Surrogate-model predictions

## m-ZrO$_{2}$, Ti at the Zr position neighboring Ta at the Zr position
ML-predicted HSE06 results
binding energy (positive if they attract) (Ta_Zr(+1) + Ti_Zr(0) → Ta_Zr–Ti_Zr(+1)): 0.08 eV

## rutile TiO$_{2}$, interstitial Ni diffusion, charge state +3
ML-estimated r2SCAN results
migration barrier: 0.87 eV

## SiC [P63mc], Ti migration by the interstitial mechanism, 4H, charge 0
ML-estimated r2SCAN results
migration barrier: 2.93 eV

## diamond-cubic C, interstitial Lu diffusion, charge state +3
estimated r2SCAN results
migration barrier: 2.98 eV

## rutile GeO$_{2}$, interstitial Sb diffusion, charge state -1
surrogate HSE06 results
migration barrier: 1 eV

## ceria (CeO2) [Fm-3m], B on Ce's site next to F on O's site
ML-estimated HSE06 results
remark: shallow levels aren't counted
transition level above valence band (+1/0): 0.87 eV

## Si, migration of the $\mathrm{Au_{Si}}$–$\mathrm{v_{Si}}$ pair, charge state -1
estimated r2SCAN results
migration barrier: 1.42 eV

## rhombohedral LaAlO$_{3}$, Zn at the Al position neighboring C at the O position
ML-estimated HSE06 results
binding energy (positive if they attract) (between neutral defects): 2.58 eV

## sinoite (Si$_{2}$N$_{2}$O), Cl in an interstitial position neighboring Al at the Si position
ML-HSE06 results
remark: shallow levels aren't counted
transition level above valence band (-1/-2): 3.53 eV

## α-quartz SiO$_{2}$ [P3$_{2}$21], native Si interstitial neighboring Te at the O position
estimated HSE06 results
remark: shallow levels aren't counted
transition level above valence band (+4/+3): 0.04 eV

## AlN, native N interstitial neighboring Fe in an interstitial position
ML-predicted HSE06 results
binding energy (positive if they attract) (Fe_i(+1) + N_i(0) → Fe_i–N_i(+1)): 1.49 eV

## monoclinic HfO$_{2}$, interstitial Pd diffusion, charge state +2
ML-estimated HSE06 results
migration barrier: 3.78 eV